Surrogate-model predictions

At the ML-HSE06 level, a vacancy of O next to interstitial vanadium (V, which isn't a vacancy) in hexagonal La2O3 (P-3m1) shows a pair binding energy (positive means attraction) for V$_\text{O}^{+}$ + vanadium$_\text{i}^{0}$ -> (V$_\text{O}$–vanadium$_\text{i}$)$^{+}$ of 0.81 eV.